According to ML-r2SCAN+rVV10, the (110) surface plane of HgAl$_2$Se$_4$ (space group Pc, no. 7) has a surface energy per unit area of 0.55 J/m2.

According to ML-r2SCAN+U+rVV10, the (010) surface plane of Mn$_3$Ga$_2$F$_8$ (space group C2/m, no. 12) has a surface energy per unit area of 0.30 J/m2.

According to ML-DFT-r2SCAN, the (011) surface of Ca2Rh2Al15 (space group Pmmn) has a surface energy per unit area of 1.12 J/m2.

At the ML-DFT-r2SCAN level, the (10$\bar{2}$) surface plane of Ac$_2$Sn$_2$O$_7$ (space group P2$_1$/c, no. 14) shows a surface energy per unit area of 0.86 J/m2.

According to ML-r2SCAN+rVV10, the (013) surface plane of NaSn$_2$Se$_3$ (space group Immm, no. 71) has a surface energy per unit area of 0.37 J/m2.

According to ML-r2SCAN+rVV10, the (10-11) surface of La3ScZn4GePAu2 (space group P3m1) has a surface energy per unit area of 1.24 J/m2.

According to ML-r2SCAN+rVV10, the (010) surface plane of Fr$_4$HfS$_4$ (space group P2/c, no. 13) has a surface energy per unit area of 0.24 J/m2.

At the ML-DFT-r2SCAN level, the (100) surface plane of Sc$_3$Ta$_{10}$Zn$_6$N$_{10}$ (space group C2/c, no. 15) shows a surface energy per unit area of 1.54 J/m2.

At the ML-r2SCAN+rVV10 level, the (130) surface plane of BaAgPuS$_3$ (space group Cmcm, no. 63) shows a surface energy per unit area of 0.67 J/m2.

According to ML-r2SCAN+D4, the (102) surface plane of Ho$_3$GaC$_3$ (space group Pmma, no. 51) has a surface energy per unit area of 1.43 J/m2.

According to ML-DFT-r2SCAN, the (131) surface of CuSn4 (space group Cmmm) has a surface energy per unit area of 0.42 J/m2.

At the ML-DFT-r2SCAN level, the (041) surface plane of Ti$_2$Rh$_5$Si (space group Pbam, no. 55) shows a surface energy per unit area of 2.32 J/m2.

According to ML-DFT-r2SCAN, the (111) surface of Ca4Ti2Nb2O13 (space group C2221) has a surface energy per unit area of 1.19 J/m2.

At the ML-DFT-r2SCAN level, the (11$\bar{2}$0) surface plane of Li$_2$Mg$_3$Ge$_2$ (space group R$\bar{3}$m, no. 166) shows a surface energy per unit area of 0.78 J/m2.

According to ML-DFT-r2SCAN, the (101) surface plane of SrIr$_2$Ti$_2$ (space group I4/mmm, no. 139) has a surface energy per unit area of 1.47 J/m2.

At the ML-r2SCAN+rVV10 level, the (100) surface plane of RaSb$_2$O$_6$ (space group P4$_2$/mnm, no. 136) shows a surface energy per unit area of 1.13 J/m2.